Output of a DFT surrogate for real and hypothetical materials (not simulated directly):

Y3Mg2Au3Sn in Amm2 by ML-r2SCAN => plasma frequency ωp 3.42 eV